Surrogate-model predictions

Calculations on Cu on Ga's site next to Ge on Ga's site in wurtzite GaN (P63mc) with ML-HSE06 (remark: shallow levels aren't counted) yield a donor ionization energy (+/0) of 2.92 eV.